Estimated by a model fitted to DFT

the orthorhombic CaTi$_{2}$O$_{4}$(010)/face-centered cubic Pb(110) interface was studied in surrogate r2SCAN+rVV10, where its work of separation equals 1.23 J/m².